Rough figures, taken from calculations and perturbed at random

With approximate HSE06, we obtain for Al on Hf's site next to Sr on Hf's site in HfZrO4 in Pc (an ordered alloy) (remark: the host may rearrange around Al_Hf–Sr_Hf(0)) a E_B (neutral) of 0.93 eV.
Calculations on C on N's site next to Fe on Ga's site in wurtzite GaN with approximate HSE06 yield a binding energy (positive if they attract) (between neutral defects) of 0.67 eV.